BaTiN2 in Fd-3m was studied in ML-DFT-r2SCAN, where its electronic permittivity by r2SCAN equals 8.1.
FePtSbO6 in P-31c was studied in ML-HSE06, on the structure from r2SCAN+U, where its electronic permittivity equals 5.84.
Within ML-DFT-HSE06, Sr3GeO4 in Pmn2_1 is found to have an electronic permittivity of 3.64.
Within ML-DFT-r2SCAN, La2Hf2O7 in Fd-3m is found to have an electronic permittivity of 4.32.
Na4Cd2Ni2SbO9 in R3 was studied in ML-r2SCAN+U and HSE06, where its electronic permittivity equals 4.35.
Within ML-DFT-HSE06, Sr3IrO6 in C2/m is found to have an electronic permittivity of 4.57.
SrCa3Se2S2 in P-1 was studied in ML-DFT-HSE06, where its electronic permittivity equals 4.64.
CaAl2S4 in P2_1/c was studied in ML-DFT-r2SCAN, where its electronic permittivity equals 4.50.
Within ML-DFT-r2SCAN, NaHo3GeS7 in P6_3 is found to have an electronic permittivity by r2SCAN of 6.42.
ZnCoMo6S8 in P1 was studied in ML-r2SCANh, where its electronic permittivity equals 13.0.
Within ML-DFT-r2SCAN, SrLuYO4 in I4mm is found to have an electronic permittivity of 3.92.
K2BiSbTe4 in P2_1/m was studied in ML-DFT-r2SCAN, where its electronic permittivity equals 11.0.
C8H10Cl2MnTc4O2 in C2/c was studied in ML-DFT-HSE06, where its electronic permittivity equals 4.34.
Within ML-DFT-r2SCAN, La(CO2)F in P21/m is found to have an electronic permittivity of 3.24.
C24H26N4O14 in P-1 was studied in ML-HSE06, on the structure from r2SCAN, where its electronic permittivity equals 2.78.
ordered GeTe0.0625Se0.5S0.4375 in Pmc2_1 was studied in ML-r2SCANh, where its electronic permittivity equals 12.9.